ZnSe2 (Pa-3) by ML-r2SCAN+rVV10 => average LTC at 300 K excluding isotope scattering, from r2SCAN Boltzmann transport calculations 1.60 W/m-K
glassy Si7As16Te74Se3 by ML-r2SCAN+D3 (remark: a learned potential made the glass) => formation energy 0.10 eV/atom
Sm7VO4Se8 (Pbam) by ML-HSE06 => high-frequency dielectric constant 6.03
amorphous Zn58Ga28Sb14 oxide by ML-r2SCAN+rVV10 (remark: a learned potential made the glass) => E-modulus 99 GPa